Predictions of a model fitted to DFT for real and hypothetical materials (not first-principles results)

We ran ML-r²SCAN with HSE06 band edges on F on O's site in OsC3O3F2 [P31] (in the growth that favours it most) (remark: further charges may be stable) and found that its formation energy with Fermi level in mid gap is 1.80 eV.
When amorphous Co58Al42 oxynitride with 45% N is calculated with ML-r²SCAN+rVV10 (remark: a learned potential made the glass), the formation energy is -1.52 eV/atom.
When the barium zirconate–Sr0.5Pb0.5Zr0.75Sn0.25O3 heterointerface (substrate: SrZr0.75Sn0.25O3(001)) is calculated with an ML model of a dielectric-dependent hybrid + spin-orbit coupling (remark: this method failed a lab check), the electron barrier from the first layer into the second is 0.20 eV.
When the 1L-ZrSe2/cobalt(0001) interface is calculated with ML-r²SCAN+rVV10, the unrelaxed work of separation is 1.23 J/m².